Pd3Rh2In (P4/mmm) | ML-r2SCAN | predicted bandgap energy: 0.0 eV
Al2O3 with a Ti3In overlayer | ML-r2SCAN (remark: a learned potential made the glass) | unrelaxed work of separation: 1.9 J/m²
RbScW2O8(110) surface (P2/c, No. 13) | ML-r²SCAN+rVV10 | surface formation energy: 0.7 J/m²
Na3(OH)Te (R3m) | ML-r²SCAN+rVV10 | conduction-band effective mass: 0.3 mₑ